amorphous Si47Al30Ga23 oxide by ML-r2SCAN with HSE06's shift (remark: a learned potential made the glass; this method failed a lab check) → estimated Tauc optical gap 5.08 eV
TaRuTe4 in bilayer form by ML-r2SCAN+rVV10 (remark: this method failed a lab check) → work of separation W_sep 0.365 J/m^2
Na4Fe2O5 [P21/c] by ML-PBEsol+U → static k value 9.3
K2Te2 [Pbam] by ML-r2SCAN and r2SCAN+rVV10 → static k value 8.8
CaIr2SiAs [P4/nmm], (001) slab by ML-r²SCAN → r2SCAN-calculated adsorption energy E_ads for CH3 0.46 eV
BaLu4Si3O13 [P63], (10-12) surface by ML-r²SCAN → surface formation energy 1.36 J/m^2
Cs6Li3Ta3Te12PS3 [P-1] by ML-r2SCAN+rVV10 → effective mass of electrons 3.8 m_e
ordered Li4Cr3In1.5Ga1.5Sb2O16 [I4mm] by ML-r2SCAN+U → G 87 GPa
junction between BaxPb1−xZrO3 (x = 0.5) and La0.5Bi0.5In0.5Y0.5O3, coherently strained to (001)-oriented Ba0.5Pb0.5Hf0.75Ge0.25O3 by an ML model of a dielectric-dependent hybrid+SOC (remark: this method failed a lab check) → conduction band lineup (La0.5Bi0.5In0.5Y0.5O3 measured from Ba0.5Pb0.5ZrO3) 0.15 eV
graphite/1L BiOI by ML-r2SCAN+rVV10 → unrelaxed work of adhesion 0.26 J/m^2
ZnO2Cl [C2] by ML-r2SCANh → electronic dielectric constant 2.64
junction between AlxGa1−xN (x = 0.5625) and In0.1875Al0.375Ga0.4375N, coherently strained to (0001)-oriented GaN by ML-HSE06+SOC (remark: this method failed a lab check) → valence band lineup (Al0.5625Ga0.4375N measured from In0.1875Al0.375Ga0.4375N) -0.30 eV
RbCuFeTe3 [P1], (1-11) slab by ML-r²SCAN → ionization potential (IP) 4.47 eV
NiGaF5 [C2] by ML-r2SCAN+U+rVV10 → effective mass of electrons 5.7 m_e
CaCuH [P4/nmm], (102) slab by ML-r²SCAN → work function Φ 2.96 eV
Mg2Ti3O8 [P4332], paired Ti-on-Mg and Mg-on-Ti antisites, charge: 0 by ML-r²SCAN → swap energy ΔE_swap for two nearby atoms 1.41 eV
Si3ZrO8 [Pc], Nb_Zr by ML-HSE (remark: further charges may be stable) → acceptor level (0/-) above E_v 5.46 eV
Pd(111) on SnO(001) (litharge structure) by ML-r2SCAN+rVV10 with HSE06 band edges → electron injection barrier -0.07 eV
SnSe(100) (Pnma) with a cubic Pd3Sn(110) overlayer by ML-r2SCAN+rVV10 with HSE06 band edges (remark: this method failed a lab check) → electron injection barrier 0.36 eV
(Eu,Ra)O_x-inserted amorphous SiO2/HfO2 (inserted cations: 75% Eu, 25% Ra) by ML-r²SCAN (remark: a learned potential made the glass; this method failed a lab check; the HfO2 is largely crystalline) → V_t shift -0.658 V
amorphous Al54Si46 oxynitride with 19% N by ML-r²SCAN (remark: a learned potential made the glass) → static dielectric constant 7.13
a-Ga-Ge-In (37 at.% Ge and 24 at.% In, balance Ga) by ML-r2SCAN with HSE06's shift (remark: a learned potential made the glass; this method failed a lab check) → estimated Tauc optical gap 0.48 eV
Al2GeO5 [Pnma], interstitial O by ML-r2SCAN with HSE06 band edges (remark: further charges may be stable) → donor level (+/0) above E_v 1.70 eV
Zn3As2S2 [I41/amd] by ML-r2SCAN+rVV10 → G 31.0 GPa
Fm-3m AcH2(110) on Fm-3m LaP(100), fit 2 by ML-r2SCAN+rVV10 with HSE06 band edges (remark: this method failed a lab check) → electron injection barrier -0.61 eV
Sr15In3AgPd3 [P-6m2] by ML-r²SCAN → resistivity ρ at 300 K 105 μΩ-cm
Dy2ZrSe5 [Pnma], (100) slab, from the bulk band edges by ML-HSE (remark: 4f levels left out) → ionization potential (IP) 5.40 eV
Y6GeS4 [Cmcm], (130) slab by ML-r2SCAN+rVV10 → work function Φ 2.93 eV
Mn [Im-3m], dilute solid solution of gold by ML-r²SCAN → solution enthalpy referenced to the pure solute element -0.13 eV
Ta4CoRh [P4/mcc] by ML-r²SCAN → resistivity ρ at 300 K 86 μΩ-cm
TlAlSiO4 [R3c] by ML-HSE → estimated band gap 5.32 eV
GaN–a-Zr0.9Ge0.1O2 interface by ML-r2SCAN with hybrid band edges (remark: a learned potential made the glass; this method failed a lab check) → ΔE_c (Zr0.9Ge0.1O2 relative to GaN) 1.42 eV